Values estimated by a neural network for possibly hypothetical materials

amorphous Zn45La39Ga16 oxide was studied in ML-r²SCAN (remark: a learned potential made the glass), where its static k value equals 18.

amorphous Ge74Mo18Ba8 oxynitride with 48% N was studied in ML-r²SCAN (remark: a learned potential made the glass), where its static k value equals 12.

Within ML-r²SCAN, amorphous P48Al35Ta17 oxide (remark: a learned potential made the glass) is found to have a static k value of 6.1.

Within ML-r²SCAN, amorphous GaInSiSnOx (Ga:In:Si:Sn = 40:38:11:11) (remark: a learned potential made the glass) is found to have a static k value of 13.

amorphous Ti–N (57 at.% Ti and 43 at.% N, 2.644 g/cm3) was studied in ML-r²SCAN (remark: a learned potential made the glass), where its static k value equals 17.

Within ML-r²SCAN, amorphous ZrBiTaOx (Zr:Bi:Ta = 71:24:5) (remark: a learned potential made the glass) is found to have a static k value of 25.

amorphous titanium silicon oxide (Ti0.92Si0.08O2) was studied in ML-r²SCAN (remark: a learned potential made the glass), where its static k value equals 27.

amorphous GeSiYOx (Ge:Si:Y = 38:37:25) was studied in ML-r²SCAN (remark: a learned potential made the glass), where its static k value equals 8.